Crystal  Symmetry  System  Theory  Remark  Charge-state transition level (-1/0) referenced to the VBM [eV]
ZnAl$_{10}$O$_{16}$  R3m  neodymium atom occupying a zinc lattice site ($\mathrm{Nd_{Zn}}$)  ML-HSE06  further charges may be stable; 4f levels left out  6.27